Estimates from a network trained on simulations for real and hypothetical materials (not calculations).

compound; symmetry; case; theory; remark; result
SnO2(110) [P42/mnm] with a PbSe(100) [Fm-3m] overlayer; -; -; ML-r²SCAN+rVV10 with HSE06 band edges; -; E_v(film) - E_v(substrate) 3.27 eV
monolayer arsenene contacted by CoSi2(110); -; -; ML-r²SCAN+rVV10 with HSE06 band edges; this method failed a lab check; electron barrier height 0.74 eV
PbZr0.25Ti0.75O3/SrHf0.25Sn0.75O3 on a (001) SrHf0.25Ti0.75O3 substrate; -; -; an ML model of a dielectric-dependent hybrid with spin–orbit coupling; this method failed a lab check; E_v(first layer) - E_v(second layer) 1.71 eV
Rh; Fm-3m, cubic; dilute Ge impurity; ML-DFT (r2SCAN); -; solution energy referenced to the solute's elemental chemical potential -0.80 eV
Zr-Mo-Ga compound Zr2MoGa2; P4/mbm, tetragonal; -; ML-DFT (r2SCAN); -; formation energy from the elements -0.50 eV/atom
amorphous As18Ge25Ga10S47; -; -; ML-hybrid DFT (HSE06); a learned potential made the glass; predicted band gap excluding tail states 2.20 eV
glassy Si15.9P13.4Ti1.9O68.9; -; -; ML-r²SCAN with HSE06's shift; "a learned potential made the glass; this method failed a lab check"; predicted band gap energy by the Tauc method 4.67 eV
glassy Si26.4Al8.3O65.3; -; -; ML-DFT (r2SCAN); a learned potential made the glass; low-frequency dielectric constant 4.39